# Approximate values from a learned model for possibly hypothetical materials (not first-principles results)

Within ML-r2SCAN+rVV10 shifted to the HSE06 gap, B3Br2N2Cl in P3m1 is found to have a refractive index at long wavelengths of 1.86.
Within ML-r2SCAN+rVV10 shifted to the HSE06 gap, PuH2Cl in R-3m is found to have a refractive index at long wavelengths of 2.11.